None of the values below was calculated or measured; each is a machine-learned estimate of what the named method would yield. Some random noise has been added.

For Pd(111)/RuO2(110) (rutile structure) with 8.9 Si atoms per square nanometre between film and substrate (remark: this method has passed no lab check, and failed one on pairs that react), we find the estimated r2SCAN+rVV10 relaxed separation work (lower of the values for leaving the impurity on the film or on the substrate) to be 3.5 J/m².
System: the Sr(001)/ZrN(110) (rock salt structure) stack with 8.3e14 atoms/cm² of Si between the layers (remark: not checked against measurements); functional: estimated r2SCAN; relaxed interfacial work of separation: 1.9 J/m².
For the TiAl(101)/Ta2C(01-12) (anti-CdI2 structure) stack with S at a dose of 3.5e14 cm^-2 between the layers (remark: not checked against measurements), the relaxed interfacial work of separation expected from estimated r2SCAN is 2.15 J/m2.
With estimated r2SCAN+rVV10, the interfacial work of separation for Ru(0001) on tungsten carbide-type TaN(10-10) with Al at a coverage of 0.47 ML where the two meet (remark: this method has passed no lab check, and failed one on pairs that react) is 3.1 J/m².
Note on NiSi(111) (MnP structure) coated with Bi(0001), with 5.3e14 P atoms per square centimetre at the boundary (remark: this method has passed no lab check, and failed one on pairs that react): relaxed separation energy per unit area with estimated r2SCAN+rVV10 is about 0.70 J/m².
We report the estimated r2SCAN work of adhesion (energy per area to part the interface into relaxed surfaces, leaving the impurity where the energy is lower) for Cr(110)/NbO(110) (niobium monoxide structure) with H at 2.7 atoms per nm² between film and substrate (remark: not checked against measurements) as about 3.2 J/m².
With estimated r2SCAN, the work of separation (relaxed separated slabs minus the joined interface, per unit area, with the impurity on its preferred side) for an interface holding F at a dose of 6.7e14 cm^-2 between Ir(001) and Na2O(111) (antifluorite structure) (remark: not checked against measurements) is about 1.0 J/m2.
Property: relaxed separation energy per unit area; system: Cd(0001) on YTaO4(-111) (M′-fergusonite structure) with a sheet density of 6.5e14 P atoms per cm² trapped beneath the film (remark: not checked against measurements); estimated r2SCAN value: 0.3 J/m².
In the estimated r2SCAN description of an interface holding N at 8.3 atoms per nm² between W(110) and Nb2C(0001) (anti-CdI2 structure) (remark: not checked against measurements), the impurity-modified work of separation is 3.6 J/m².
The estimated r2SCAN+rVV10 functional places the work of separation (relaxed, with the impurity staying on whichever surface gives the lower energy) for the La(111)-on-rock salt-type TiN(001) interface carrying 1.2e15 atoms/cm² of O (remark: this method has passed no lab check, and failed one on pairs that react) at 1.3 J/m2.
The estimated r2SCAN result for the interfacial work of separation (both surfaces relaxed, impurity retained by the one that binds it more strongly) of the Au(001)/rock salt-type MgO(001) interface with B at an areal density of 5.1 nm^-2 (remark: not checked against measurements) is 0.8 J/m2.
The entry for TaN(10-11) (ε-TaN structure) coated with Y(0001), with an amount of F equivalent to 0.58 ML at the boundary (remark: this method has passed no lab check, and failed one on pairs that react) records the estimated r2SCAN+rVV10 film-substrate work of separation (including relaxation, with the impurity remaining on the surface where it is more stable) as 2.4 J/m2.
The interfacial work of separation (both surfaces relaxed, impurity retained by the one that binds it more strongly) obtained with estimated r2SCAN+rVV10 for the Os(0001)/B-ended NbB2(0001) (aluminium diboride structure) interface with C at a coverage of 1/4 ML (remark: this method has passed no lab check, and failed one on pairs that react) is 3.4 J/m2.
With the estimated r2SCAN functional, the relaxed work of separation (cost per unit area of detaching the film, with the impurity on the more favourable face) for the Pt(111)/baddeleyite-type ZrO2(001) junction incorporating Cl impurities at 2.8e14 cm⁻² (remark: not checked against measurements) works out to about 0.07 J/m².
Property: relaxed adhesion energy (work per area to split the interface, minimized over which surface keeps the impurity); system: Ti-ended 211 MAX-type Ti2AlC(0001) coated with Pt(111), with an amount of O equivalent to 2/3 ML at the boundary (remark: not checked against measurements); estimated r2SCAN value: about 0.4 J/m2.
